Rough figures, taken from calculations and perturbed at random

We ran approximate r²SCAN on interstitial lanthanum (La_i) diffusion in monoclinic hafnium oxide (q=+3) (remark: In r2SCAN a form with the displaced host atom further from the guest, or the host further rearranged, lies up to 0.1 eV below the lowest compact form) and found that its Em along [1 1 0] is 1.91 eV. We ran approximate HSE06 on a defect pair of a lithium interstitial and a carbon substitutional on nitrogen in gallium nitride and found that its transition level ε(+/0) measured from the VBM is 0.11 eV. When S on O's site next to a vacancy of Ga in β-Ga2O3 (C2/m) is calculated with approximate HSE06 (remark: S_O–v_Ga can rearrange into a lower defect; v_Ga can rearrange into a lower defect), the complex binding energy (neutral defects, energy released on pairing) is 4.09 eV. When a defect pair of a zirconium vacancy and a hafnium substitutional on zirconium in monoclinic zirconia is calculated with approximate HSE06 (remark: the host may rearrange around Hf_Zr–v_Zr(-1); Hf_Zr–v_Zr can rearrange into a lower defect), the transition level ε(-/4-) measured from the VBM is 2.16 eV. We ran approximate HSE06 on Ti on Hf's site next to Y on Zr's site in HfZrO4 (Pc) (an ordered alloy) and found that its complex binding energy (Ti_Hf[0] + Y_Zr[0] → (Ti_Hf–Y_Zr)[0], energy released on pairing) is 0 eV. When a defect pair of a tungsten vacancy and a molybdenum substitutional on tungsten in 2H-tungsten diselenide is calculated with approximate HSE06, the acceptor ionization energy (0/-) is 0.32 eV. We ran approximate HSE06 on B migration by the interstitial mechanism in Si3N4 (P63/m) (β-phase, charge -1) and found that its Em along [0 0 1] is 0.68 eV. When interstitial aluminum (Al_i) diffusion in 4H-silicon carbide (q=+3) is calculated with approximate r²SCAN, the ΔEm for migration in the (0 0 1) plane is 2.26 eV.